Surrogate-model predictions

{"compound": "Fm-3m TaC(100) on I4/mmm La2BiO2(101)", "method": "ML-estimated r²SCAN+rVV10", "work of separation per unit area [J/m^2]": 1.18}
{"compound": "Fm-3m YH2(111) deposited on P6/mmm ScB2(0001)", "method": "ML-estimated r²SCAN+rVV10", "work of separation per unit area [J/m^2]": 3.41}
{"compound": "Cmcm ZrSi2(021) deposited on P6/mmm TiB2(10-12)", "method": "ML-estimated r²SCAN+rVV10", "work of separation per unit area [J/m^2]": 2.91}
{"compound": "Pnma Ni3B(010) deposited on P-421m BaTe3(100)", "method": "ML-estimated r²SCAN+rVV10", "remark": "this method failed a lab check: work of separation", "work of separation per unit area [J/m^2]": 2.72}
{"compound": "Sr(001) on TaN(110) (rock salt structure)", "method": "ML-estimated r²SCAN+rVV10", "remark": "this method has passed no lab check, and failed one on pairs that react", "interface separation energy [J/m^2]": 2.48}
{"compound": "I4/m Ti5Te4(100) deposited on P2/c ScTaO4(110)", "method": "ML-estimated r²SCAN+rVV10", "remark": "this method failed a lab check: work of separation", "work of separation per unit area [J/m^2]": 0.78}
{"compound": "Pm-3m MgPd(110) deposited on I4/mcm CsN3(112)", "method": "ML-estimated r²SCAN+rVV10", "remark": "this method failed a lab check: work of separation", "work of separation per unit area [J/m^2]": 0.71}
{"compound": "F-43m CdSe(110) deposited on I-42d CdSiAs2(101)", "method": "ML-estimated r²SCAN+rVV10", "work of separation per unit area [J/m^2]": 0.57}